Within ML-r2SCAN, InPaO4 (space group P2/c, no. 13) is found to have a bulk modulus K of 181 GPa.
AuRhF6 (space group C2/m, no. 12) was studied in ML-r2SCAN+rVV10, where its effective mass of a hole (m*_h) equals 2.79 m_0.
Within ML-r2SCAN, GdBiCu2O4 (space group Cc, no. 9) is found to have an effective mass of a hole (m*_h) of 3.7 m_0.
Ca4RhPd (space group C2/c, no. 15) was studied in ML-r2SCAN, where its shear modulus equals 15.1 GPa.
amorphous Ga0.37Bi0.34B0.17As0.12 was studied in ML-r2SCAN+rVV10 (remark: a learned potential made the glass), where its ρ equals 6.72 g/cm3.
Within ML-r2SCAN, Bi4PoTe4Se (space group Pm) is found to have an optical permittivity ε_opt of 24.8.
Dy(H2PO2)3 (space group C2/m) was studied in ML-r2SCAN+rVV10, where its CBM effective mass equals 1.57 m_0.
Sc5TaIr6 (space group Immm, no. 71) was studied in ML-r2SCAN, where its plasma frequency equals 4.50 eV.
a ScPt3(110)/NiAl(110) stack was studied in ML-r2SCAN+rVV10 (remark: this method failed a lab check), where its work of separation W_sep equals 4.06 J/m^2.
a MgAg(110)/MoSe2(0001) stack was studied in ML-r2SCAN+rVV10 (remark: this method failed a lab check), where its work of separation W_sep equals 0.56 J/m^2.
Cu15Zn4 (space group I-43d, no. 220) was studied in ML-r2SCAN, where its shear modulus equals 46.9 GPa.
The (10-14) facet of NiAl3Ge3 (space group R-3m, no. 166) was studied in ML-r2SCAN, where its E_surf equals 0.91 J/m^2.
La3Pa3Ga8 (space group Immm) was studied in ML-r2SCAN, where its predicted electronic band gap equals 0.00 eV.
Within ML-r2SCAN+rVV10, amorphous Ge0.43S0.28P0.16Ag0.13 (remark: a learned potential made the glass) is found to have an energy of formation of 0.00 eV/atom.
Within ML-HSE06, F at the O position (F(O)) in SrWO4 (space group P4/nbm, no. 125) (remark: further charges may be stable) is found to have a (0/+) level relative to the valence band maximum of 3.96 eV.
Within ML-r2SCAN+U, the (010) facet of Na2MoO3 (space group P-1, no. 2) (from the bulk band edges) is found to have an IP of 2.57 eV.